# Predictions of a model fitted to DFT for possibly hypothetical materials

With ML-RPBE, we obtain for the Ta6Co8Be15(111) surface [#225] a ΔE_N (RPBE) of -2.41 eV.

Calculations on the (101) surface of ZrO2 [P42/nmc] with an ML model of the study of adsorption in HSE06+D4 (starting from r²SCAN+rVV10's structures) yield a HSE06+D4 adsorption energy of sulfur of 0.56 eV.

With ML-RPBE, we obtain for the (011) surface of V2CoSiPd7Au [Fmm2] an OH adsorption energy (RPBE) of -0.70 eV.

Calculations on the (11-21) surface of Pd6SrSi2 [P-6] with ML-RPBE yield a ΔE_O (RPBE) of -0.25 eV.